Surrogate-model predictions

{"compound": "cubic GaAs", "system": "first-neighbour pair formed by Zr at a site normally held by Ga and a single Cd atom replacing Ga", "method": "estimated HSE06", "association energy for Cd_Ga(-1) + Zr_Ga(+1) → Cd_Ga–Zr_Ga(0) [eV]": 0.31}
{"compound": "θ-Al2O3", "space_group": "C2/m", "system": "nearest-neighbor pair of interstitial hydrogen and a Be_Al substitution", "method": "surrogate HSE06", "binding energy (positive if they attract) (Be_Al(0) + H_i(+1) → Be_Al–H_i(+1)) [eV]": 0.4}
{"compound": "rock-salt TaC", "space_group": "Fm3̄m", "system": "vacancy-mediated vanadium diffusion on the Ta sublattice", "method": "ML-estimated r²SCAN", "migration barrier [eV]": 4.82}
{"compound": "HfO2", "space_group": "Pca21", "system": "one Be atom in an interstitial position directly beside substitutional In on the Hf site", "method": "ML-predicted HSE06", "remark": "shallow levels aren't counted", "transition level below conduction band (-1/-3) [eV]": 0.49}
{"compound": "h-BN", "system": "Cr interstitial as a nearest neighbour of the Nb_B substitutional defect", "method": "surrogate HSE06", "binding energy for E_F pinned at the conduction band's bottom [eV]": 2.8}
{"compound": "β-Si3N4", "space_group": "P63/m", "system": "C_Si-C_i complex", "method": "ML-HSE06", "binding energy (positive if they attract) (between neutral defects) [eV]": 2.98}
{"compound": "4H-SiC", "system": "complex formed by In incorporated on the Si sublattice and vanadium incorporated on the Si sublattice", "method": "estimated HSE", "complex binding energy (EF = Ev + Eg/2, positive means attraction) [eV]": 0.21}
{"compound": "silicon", "system": "+1 state of the As_Si-V_Si pair", "method": "surrogate r2SCAN", "kinetic barrier to long-range diffusion [eV]": 1.18}
{"compound": "bixbyite In2O3", "system": "K substituting for In beside Ga replacing an In atom", "method": "surrogate HSE06", "remark": "shallow levels aren't counted", "transition level above valence band (-1/-2) [eV]": 1.36}
{"compound": "anatase TiO2", "system": "1NN complex of Ag occupying one Ti site with the Y-on-Ti substitution", "method": "ML-predicted HSE06", "binding energy (positive if they attract) (between neutral defects) [eV]": 0.51}
{"compound": "GaP", "space_group": "F-43m", "system": "interstitial tungsten diffusion, zinc-blende, charge +1", "method": "ML-predicted HSE06", "migration enthalpy [eV]": 1.13}
{"compound": "rhombohedral YOF", "space_group": "#166", "system": "diffusion of interstitial vanadium, rhombohedral, doubly positive", "method": "estimated DFT-r2SCAN", "migration barrier [eV]": 1.9}